Surrogate-model predictions for possibly hypothetical materials

We ran ML-HSE on the (100) surface of CoF3 (I41/a) (from the bulk band edges) and found that its E_vac − E_VBM is 11.47 eV.
When β-Al1.25In0.25Ga0.5O3/β-Al1.25In0.5Ga0.25O3 on β-Al0.75In0.25GaO3(010) is calculated with an ML model of a dielectric-dependent hybrid + SOC (remark: this method failed a lab check), the CBO (second layer relative to the first layer) is -0.35 eV.
We ran ML-HSE on Cu5AlS4 (R3m) and found that its high-frequency dielectric constant is 6.94.
We ran ML-r²SCAN+rVV10 on a film of Pd(111) on Ti₃B₄(001), lattice match 2 (remark: this method failed a lab check) and found that its work of separation per unit area is 4.49 J m⁻².